# Estimates from a network trained on simulations (not first-principles results)

With ML-PBEsol, we obtain for Ba2Rh5B4 in Cmmm a bulk modulus B_0 of 152 GPa.
With ML-r2SCAN, we obtain for Ba2Mg3Bi2O8 in C2/m a hole effective mass m_h* of 2.49 m0.
Calculations on KAgGeSeS2 in P2_1/m (T = 300 K) with ML-r2SCAN yield an isotopically pure lattice thermal conductivity of 0.46 W/mK.
Calculations on a NiSb2 contact on AlN(0001) with ML-r2SCAN with HSE06 band edges (remark: this method failed a lab check) yield an n-type SBH of 2.20 eV.